YNaBr2Cl2 (Cmmm, No. 65), (100) surface plane
functional: ML-DFT (r2SCAN)
IP: 7.61 eV

HgCd2Te2Se (Cmc2_1, No. 36), temperature: 300
functional: ML-r²SCAN+rVV10
r2SCAN-BTE orientationally averaged lattice thermal conductivity at room temperature in the isotopically pure limit: 0.74 W/(m·K)

ZrSiS–1L-MoSe2 interface
functional: ML-r²SCAN+rVV10 with HSE06 band edges
remark: this method failed a lab check
Ec − EF at the interface: 1.06 eV

Rb2GeO2S (P-1, No. 2)
functional: ML-hybrid DFT (HSE06)
ε_inf: 2.78